Compound & Symmetry & System & Functional & Remark & Result \\
\hline
SbAsO4 & P-1 & - & ML-r²SCAN+rVV10 & - & cell volume per atom 14.2 Å^3/atom \\
CdBeS2 & Pmc21 & - & ML-r2SCAN & - & polaronic binding energy of a hole 57 meV \\
monoclinic Ba₈PtAu₂ & C2/m & - & ML-r2SCAN & - & RMS Fermi velocity 2.68 ×10⁵ m/s \\
Ta3Ni7 & P4/mbm & - & ML-r2SCAN & - & electronic density of states at the Fermi level N(E_F) 0.455 per eV per atom \\
triclinic Tl₁₁Ti₂V₁₁O₄₈ & P1 & - & ML-r2SCAN & - & volumetric mass density 6.17 g/cm3 \\
SrAgAs & P4/nmm & - & ML-r²SCAN shifted to the HSE06 gap & - & refractive index n_c at 589 nm 3.91 \\
amorphous C54B19H20N7 at 2.471 g/cm³ & - & - & ML-r²SCAN+rVV10 & a learned potential made the glass & mean bond length 1.512 angstrom \\
monoclinic Ca₃In₂N₄ & C2/c & at 300 K & ML-r2SCAN & - & C_v-weighted anharmonic phonon linewidth as % of frequency 3.19 \\
C2H3N & P21/c & - & ML-r2SCAN & - & reflectivity below the band gap 0.0447 \\
triclinic MgCuNi₃O₅ & P1 & at 300 K & ML-r2SCAN & - & phonon frequency below which 50% of the heat is carried 72.2 cm⁻¹ \\
cubic PdCuP & F4̄3m & - & ML-r2SCAN & - & B/G ratio 5.04 \\
triclinic C₁₂Mg₂₆Cl₄N₂O₂Pt & P1̄ & - & ML-r²SCAN+rVV10 & - & predicted lowest direct energy gap with spin–orbit effects 1.02 eV \\
monoclinic Gd₈TeS₇I₈ & Cm & - & ML-r²SCAN+rVV10 & - & stiffness matrix element C12 17 GPa \\
tetragonal Sr₄P₂O(001) with a monoclinic SrNb₂O₆(010) overlayer & - & - & ML-r²SCAN+rVV10 with HSE06 band edges & - & conduction band lineup (SrNb₂O₆ measured from Sr₄P₂O) -0.90 eV \\
tetragonal ScCo₄ZnGa₂ & P4/mmm & - & ML-r2SCAN & - & Debye temp. 460 K \\
monoclinic Ta₅Ru₆In & P2/m & - & ML-r2SCAN & - & optical absorption per unit volume of a small spherical particle in water between 700 and 1350 nm 4.06 μm²/μm³ \\
TlOCN & Pbcm & - & ML-r2SCAN & - & energy of zero-point lattice vibrations 81 meV atom⁻¹ \\
monoclinic Ir₃Ag₂Ta₄ & C2/m & - & ML-r2SCAN & - & stiffness matrix element C33 337 GPa \\
amorphous In94Y6 oxide & - & - & ML-r²SCAN with HSE06's shift & a learned potential made the glass; this method failed a lab check & refractive index (633 nm) 2.143 \\
tetragonal La₂NaS & P4/mmm & - & ML-r²SCAN+rVV10 & - & volumetric mass density 4.37 g/cm3 \\
orthorhombic Mn₃PtO₄F₂ & Pnma & - & ML-r²SCAN+U & - & ω_LO,max at Γ 678 cm⁻¹ \\
cubic AgI(111)B with an orthorhombic Cu₂MgSiSe₄(010) overlayer & - & - & ML-r²SCAN+rVV10 with HSE06 band edges & - & conduction band lineup (Cu₂MgSiSe₄ measured from AgI) 0.03 eV \\
triclinic BaMn₂(PO₄)₂ & P1 & - & ML-r²SCAN+U and HSE06 & - & maximum energy harvesting figure of merit 2.20 GPa \\
monoclinic NaTaSO₄ & P2₁/c & - & ML-r²SCAN shifted to the HSE06 gap & - & threshold energy for direct absorption of 10 per micrometer 4.13 eV \\